Rough figures, taken from calculations and perturbed at random

approximate HSE06 predicts that the C_N-O_N complex in c-BN has a binding energy E_b for C_N[0] + O_N[+] ⇌ (C_N–O_N)[+] (> 0 is attractive) of 0 eV.

approximate HSE06 predicts that the Si_La-H_i complex in hexagonal La2O3 (P-3m1, #164) has a binding energy E_b for Si_La[+] + H_i[-] ⇌ (Si_La–H_i)[0] (> 0 is attractive) of 0.07 eV.

approximate r²SCAN predicts that Sn migration by the interstitial mechanism in InP (F-43m) (zinc-blende, charge 0) has an energy barrier for three-dimensional migration of 0.88 eV.

approximate HSE06 gives the S_N-Zn_Al complex in wurtzite AlN a binding energy E_b for S_N[+] + Zn_Al[-] ⇌ (S_N–Zn_Al)[0] (> 0 is attractive) of 0.81 eV.

approximate HSE06 gives Ca on Ga's site next to Zn on Ga's site in wurtzite GaN (P63mc) (remark: the host may rearrange around Ca_Ga–Zn_Ga(+1)) a (-/+) CTL below the CBM of 2.58 eV.

approximate HSE06 predicts that the Mg_Zr-Ti_Zr complex in m-ZrO2 (remark: the host may rearrange around Mg_Zr–Ti_Zr(+1)) has a (0/+) CTL above the VBM of 0.27 eV.

approximate r²SCAN predicts that Ge diffusing interstitially in Al2O3 (R-3c, #167) (corundum, +4 charge state) has an energy barrier for three-dimensional migration of 3.95 eV.

approximate r²SCAN predicts that Hf diffusing interstitially in Sc2O3 (Ia-3, #206) (bixbyite, +4 charge state) (remark: In r2SCAN another form that isn't compact lies up to 0.1 eV below the one that the barrier counts from) has an energy barrier for three-dimensional migration of 2.76 eV.

approximate r²SCAN gives Sb migration by the interstitial mechanism in HfSiO4 (I41/amd) (zircon-type, charge +3) a migration energy (E_m) parallel to [0 0 1] of 2.23 eV.

approximate HSE06 gives the N_P-S_P complex in zinc-blende GaP (remark: the host may rearrange around N_P–S_P(-1)) a (-/+) CTL above the VBM of 1.63 eV.

approximate HSE06 predicts that C_O in bixbyite In2O3 (remark: the host may rearrange around C_O(+4)) has a (2+/4+) CTL above the VBM of 2.46 eV.

approximate r²SCAN gives Be diffusing interstitially in Ga2O3 (C2/m, #12) (β-phase, +2 charge state) a migration energy (E_m) parallel to [0 1 0] of 0.67 eV.

approximate HSE06 gives the Sn_Si-Cu_i complex in diamond cubic Si (Fd-3m, #227) a binding energy E_b for Sn_Si[0] + Cu_i[0] ⇌ (Sn_Si–Cu_i)[0] (> 0 is attractive) of 0.15 eV.

approximate HSE06 gives Nb on Hf's site next to Sr on Hf's site in monoclinic HfO2 (P21/c) a binding energy E_b for Fermi level at the conduction band minimum (> 0 is attractive) of -0.62 eV.

approximate HSE06 predicts that the Ga_Si-Hf_Si complex in alpha-quartz SiO2 (P3_221, #154) (remark: Ga_Si–Hf_Si(+1) has rearranged away from the named sites; Ga_Si–Hf_Si(0) has rearranged away from the named sites; the host may rearrange around Ga_Si–Hf_Si(+1)) has a (0/+) CTL above the VBM of 0.25 eV.

approximate HSE06 predicts that the Mg_C-V_C complex in C (Fd-3m, #227) has a binding energy E_b for Mg_C[+] + V_C[0] ⇌ (Mg_C–V_C)[+] (> 0 is attractive) of 7.98 eV.

approximate HSE06 predicts that the B_Ge-P_Ge complex in diamond-cubic Ge has a binding energy E_b for Fermi level in the middle of the gap (> 0 is attractive) of 0.23 eV.

approximate HSE06 gives the P_Si-V_Si complex in zircon-type ZrSiO4 (remark: P_Si–v_Si(+1) can rearrange into a lower defect; the host may rearrange around P_Si–v_Si(+1); P_Si–v_Si can rearrange into a lower defect) a (0/+) CTL above the VBM of 1.75 eV.

approximate HSE06 gives the V_Zn-V_Zn complex in B4 ZnO (remark: the host may rearrange around v_Zn–v_Zn(0); the host may rearrange around v_Zn–v_Zn(-1)) a (-/0) CTL below the CBM of 1.53 eV.

approximate HSE06 predicts that Si on Ga's site next to a vacancy of In in CuAu-I ordered InGaAs2 (P-4m2) (an ordered alloy) (remark: Si_Ga–v_In can rearrange into a lower defect; v_In can rearrange into a lower defect) has a binding energy E_b for neutral defects (> 0 is attractive) of 0.74 eV.

approximate r²SCAN predicts that Nb migration by the vacancy mechanism in Pt (Fm-3m) (fcc, on Pt's site, paired with a vacancy of Pt) (remark: The lowest form has the vacancy as far from the guest as the definition allows, so they may repel, and be kept together only by the definition) has an energy barrier for three-dimensional migration of 2.02 eV.

approximate HSE06 predicts that the S_C-V_C complex in 4H-SiC (P6_3mc, #186) has a binding energy E_b for S_C[+] + V_C[-] ⇌ (S_C–V_C)[0] (> 0 is attractive) of 3.15 eV.

approximate HSE06 predicts that the F_O-F_O complex in rutile GeO2 (P4_2/mnm, #136) has a binding energy E_b for Fermi level in the middle of the gap (> 0 is attractive) of 0.12 eV.

approximate HSE06 predicts that the Mo_W-V_Se complex in 2H-WSe2 has a binding energy E_b for Mo_W[0] + V_Se[-] ⇌ (Mo_W–V_Se)[-] (> 0 is attractive) of 0.51 eV.

approximate HSE06 predicts that the Cl_O-V_Cu complex in Cu2O (Pn-3m, #224) has a binding energy E_b for Cl_O[0] + V_Cu[-] ⇌ (Cl_O–V_Cu)[-] (> 0 is attractive) of 1.4 eV.

approximate HSE06 gives As on Si's site next to interstitial F in zinc-blende SiGe (F-43m) (an ordered alloy) (remark: As_Si–F_i(+2) can rearrange into a lower defect; F_i(+1) can rearrange into a lower defect; F_i can rearrange into a lower defect) a binding energy E_b for As_Si[+] + F_i[+] ⇌ (As_Si–F_i)[2+] (> 0 is attractive) of -0.19 eV.

approximate HSE06 predicts that F on O's site next to a vacancy of O in Si2N2O (Cmc21) has a binding energy E_b for Fermi level in the middle of the gap (> 0 is attractive) of 0.04 eV.

approximate r²SCAN gives Ta diffusing interstitially in AlLaO3 (R-3c, #167) (rhombohedral, +2 charge state, unpaired electrons: 1) an energy barrier for three-dimensional migration of 1.57 eV.

approximate HSE06 gives the Hf_Y-N_O complex in bixbyite Y2O3 (remark: Hf_Y–N_O(+5) may not be converged) a (3+/5+) CTL above the VBM of 0.83 eV.

approximate HSE06 predicts that C on O's site next to Mg on Hf's site in HfZrO4 (Pc) (an ordered alloy) has a (2-/-) CTL below the CBM of 1.92 eV.

approximate HSE06 predicts that N diffusing interstitially in Al5Y3O12 (Ia-3d, #230) (garnet, -1 charge state) has a migration energy (E_m) parallel to [1 1 -1] of 1.38 eV.

approximate HSE06 predicts that the O_N-H_i complex in β-Si3N4 (P6_3/m, #176) (remark: the host may rearrange around O_N–H_i(-4); some electrons of O_N–H_i(-4) may be the host's own; O_N–H_i(-4) may not be converged; the host may rearrange around O_N(-3); some electrons of O_N(-3) may be the host's own) has a binding energy E_b for O_N[3-] + H_i[-] ⇌ (O_N–H_i)[4-] (> 0 is attractive) of -0.74 eV.